Estimates from a network trained on simulations for real and hypothetical materials (not first-principles results)

According to ML-r²SCAN, MoO3 [P21/c] (at 300 K) has a four phonon percent of heat carrying phonons scattering of 9.9.